Estimates, from a fitted model

Columns: ML-estimated Debye temperature Θ_D [K]; ML-estimated melting point [K]; ML-estimated bulk modulus [gigapascals]; ML-estimated formation enthalpy [eV/at.]; ML-estimated thermal conductivity [W/(m K)]
BaPtAs is 200 1590 83 -1.08 5.5
Mn0.96Hf0.04As0.968 is 290 1249 40.4 -0.34 7.0
EuNi2 is 240 1372 99 -0.29 13.3
BaLa2NiO5 is 330 2165 110 -2.99 2.20
TmPdP (Imm2, orthorhombic) is 290 1850 129 -1.34 3.03
Hf54Ru17 (Immm) is 240 2011 137 -0.40 13.0
ScSiPt is 310 1970 163 -1.20 17.1
Co2Os2O7 is 450 1560 211 -1.21 8.4
CrSeO is 350 1434 81 -1.38 5.01
AlGe3H3N2 is 320 792 30.4 -0.26 8.6
TbSi2Ni8Sn9 is 310 1258 116 -0.37 24.1
Nb5Sn2Al0.85Ga0.15 is 340 1983 159 -0.30 10.8
BiPdPb is 150 748 70 -0.22 13.1
SrAl0.77Ga0.23Ge is 280 1329 50.1 -0.55 11.0
Nb3.62Al0.38 (Pm-3n, cubic) is 290 2102 180 -0.09 11.6
RbCuF3 is 300 1055 48.5 -2.39 2.03
LaSe3 (Cmcm, orthorhombic) is 210 1364 47.3 -1.47 9.4
Lu4Rh7Bi6 is 200 1539 120 -0.67 10.5
BaPdP is 240 1461 73 -1.08 11.7
Mg(MnSi)6 is 650 1508 158 -0.30 6.9
La2Sm6Hf6CO26 is 420 2200 167 -3.70 1.48
C2CoZr is 650 2067 225 -0.49 19.5
Fe0.76Co0.24As2 is 480 1256 136 -0.27 7.0
Ba3ZnPtO6 is 320 1752 112 -2.24 1.26